Machine-learning estimates, not calculations

C on Al's site next to Nb on Al's site in α-Al2O3 in R-3c was studied in ML-predicted HSE06 hybrid DFT (remark: shallow levels aren't counted), where its (0/1−) level relative to the valence band maximum equals 5.24 eV.

Within ML-estimated HSE06 hybrid DFT, Si-site vanadium adjacent to C-site Ca in 4H-SiC (remark: shallow levels aren't counted) is found to have a (0/1−) level relative to the valence band maximum of 1.68 eV.

A nearest-neighbor N_i–Ca_Hf pair in monoclinic HfO2 in P2_1/c was studied in estimated HSE06 hybrid DFT (remark: shallow levels aren't counted), where its (3−/5−) level relative to the valence band maximum equals 4.14 eV.

A nearest-neighbor Sr_Si–Be_Si pair in α-quartz SiO2 in P3_221 was studied in estimated HSE06 hybrid DFT (remark: shallow levels aren't counted), where its (1+/0) level relative to the valence band maximum equals 1.2 eV.

A nearest-neighbor F_i–C_O pair in monoclinic ordered Hf0.5Zr0.5O2 in Pc (alloy in an ordered configuration) was studied in surrogate HSE06 hybrid DFT (remark: shallow levels aren't counted), where its (0/1−) level relative to the valence band maximum equals 3.31 eV.

A nearest-neighbor C_i–Nb_Ga pair in β-Ga2O3 in C2/m was studied in estimated HSE06 hybrid DFT (remark: shallow levels aren't counted), where its (1+/0) level relative to the valence band maximum equals 3.46 eV.

Within ML-predicted HSE06 hybrid DFT, a nearest-neighbor Zn_i–Hf_Zn pair in wurtzite ZnO in P6_3mc (remark: shallow levels aren't counted) is found to have a (4+/2+) level relative to the valence band maximum of 2 eV.

A nearest-neighbor Ni_Ga–As_Ga pair in zinc blende GaAs was studied in estimated HSE06 hybrid DFT (remark: shallow levels aren't counted), where its (1+/0) level relative to the valence band maximum equals 0.71 eV.

A nearest-neighbor Ta_W–Cu_W pair in 2H-WSe2 was studied in estimated HSE06 hybrid DFT (remark: shallow levels aren't counted), where its (1−/2−) level relative to the valence band maximum equals 0.78 eV.

A nearest-neighbor Zr_Y–Fe_Y pair in C-type Y2O3 was studied in ML-estimated HSE06 hybrid DFT (remark: shallow levels aren't counted), where its (0/1−) level relative to the valence band maximum equals 5.04 eV.

A nearest-neighbor Zn_Sn–Ge_Sn pair in rutile SnO2 was studied in ML-estimated HSE06 hybrid DFT (remark: shallow levels aren't counted), where its (2+/1+) level relative to the valence band maximum equals 0.06 eV.

B on N's site next to interstitial Cl in h-BN in P63/mmc was studied in ML-predicted HSE06 hybrid DFT (remark: shallow levels aren't counted), where its (1+/0) level relative to the valence band maximum equals 1.84 eV.

A nearest-neighbor Si_Mo–Be_Mo pair in 2H-MoS2 in P6_3/mmc was studied in estimated HSE06 hybrid DFT (remark: shallow levels aren't counted), where its (0/1−) level relative to the valence band maximum equals 0.31 eV.

A nearest-neighbor Fe_i–Fe_Zr pair in monoclinic ZrO2 was studied in ML-predicted HSE06 hybrid DFT (remark: shallow levels aren't counted), where its (1−/2−) level relative to the valence band maximum equals 4.33 eV.